Surrogate-model predictions

{"compound": "fcc Pd(111)/tetragonal CoGa3(001) interface", "method": "surrogate r²SCAN+rVV10", "work of separation [J m-2]": 3.82}
{"compound": "tetragonal GeO2(110)/orthorhombic BaZnF4(010) interface", "method": "surrogate r²SCAN+rVV10", "work of separation [J m-2]": 0.67}
{"compound": "trigonal Sc2C(0001)/fluorite-type NiSi2(111) interface", "method": "surrogate r²SCAN+rVV10", "work of separation [J m-2]": 3.21}
{"compound": "Si-terminated Ti3SiC2(0001)/Ir(111) interface", "method": "surrogate r²SCAN+rVV10", "remark": "this method has passed no lab check, and failed one on pairs that react", "work of separation [J m-2]": 4.93}
{"compound": "bcc Mo(100)/hexagonal NbAu2(11-20) interface", "method": "surrogate r²SCAN+rVV10", "work of separation [J m-2]": 4.19}
{"compound": "Pm-3m TmTl(111) on P63/mmc MoSe2(0001)", "method": "surrogate r²SCAN+rVV10", "remark": "this method failed a lab check: work of separation", "work of separation [J m-2]": 1.21}
{"compound": "A15 Nb3Te(110)/rhombohedral Sb2Te3(0001) interface", "method": "surrogate r²SCAN+rVV10", "remark": "this method failed a lab check: work of separation", "work of separation [J m-2]": 2.48}
{"compound": "C2/m TiO(20-1) on Pm-3m ZrRu(100)", "method": "surrogate r²SCAN+rVV10", "work of separation [J m-2]": 3.49}
{"compound": "P21/m MoTe2(001) on I4/mcm W5Si3(101)", "method": "surrogate r²SCAN+rVV10", "work of separation [J m-2]": 1.24}
{"compound": "δ-Ni2Si(100)/orthorhombic GeAsSe(001) interface", "method": "surrogate r²SCAN+rVV10", "remark": "this method failed a lab check: work of separation", "work of separation [J m-2]": 1.21}
{"compound": "orthorhombic TiGe2(111)/orthorhombic HfSi(001) interface", "method": "surrogate r²SCAN+rVV10", "work of separation [J m-2]": 2.35}
{"compound": "C2/m NbSb2(001) on P-6m2 LiPd(10-10)", "method": "surrogate r²SCAN+rVV10", "work of separation [J m-2]": 2.71}
{"compound": "rhombohedral TlBiS2(0001)/antifluorite K2S(110) interface", "method": "surrogate r²SCAN+rVV10", "work of separation [J m-2]": 0.4}
{"compound": "trigonal HfS2(0001)/hexagonal MoS2(0001) interface", "method": "surrogate r²SCAN+rVV10", "work of separation [J m-2]": 0.28}
{"compound": "P63/mmc Tc(0001) on P63/mmc Ti2InN(10-10)", "method": "surrogate r²SCAN+rVV10", "work of separation [J m-2]": 2.55}
{"compound": "tetragonal PaAs2(001)/η′-Cu6Sn5(110) interface", "method": "surrogate r²SCAN+rVV10", "work of separation [J m-2]": 1.31}
{"compound": "cubic ScSb(100)/orthorhombic La2TiO5(100) interface", "method": "surrogate r²SCAN+rVV10", "remark": "this method failed a lab check: work of separation", "work of separation [J m-2]": 1.31}
{"compound": "I4/mmm NbPd3(112) on P63/mmc Co(10-10)", "method": "surrogate r²SCAN+rVV10", "work of separation [J m-2]": 4.1}
{"compound": "Pm-3m LaSn3(100) on I41/a CaWO4(001)", "method": "surrogate r²SCAN+rVV10", "remark": "this method failed a lab check: work of separation", "work of separation [J m-2]": 0.8}
{"compound": "N-terminated tungsten carbide-structured TaN(10−12)/Al(111) interface", "method": "surrogate r²SCAN+rVV10", "remark": "this method has passed no lab check, and failed one on pairs that react", "work of separation [J m-2]": 2.53}
{"compound": "hexagonal TaB2(10-12)/cubic LaZn(110) interface", "method": "surrogate r²SCAN+rVV10", "work of separation [J m-2]": 3.18}
{"compound": "P-3m1 Sb2Te(0001) on I4/mmm Tb2O2Te(103)", "method": "surrogate r²SCAN+rVV10", "remark": "this method failed a lab check: work of separation", "work of separation [J m-2]": 0.45}
{"compound": "Cmcm SrSn(001) on Fm-3m Rh(111)", "method": "surrogate r²SCAN+rVV10", "work of separation [J m-2]": 2.42}
{"compound": "fcc Au(110)/tetragonal Pb2ZrTiO6(110) [perovskite (100)] interface", "method": "surrogate r²SCAN+rVV10", "remark": "this method failed a lab check: work of separation", "work of separation [J m-2]": 0.96}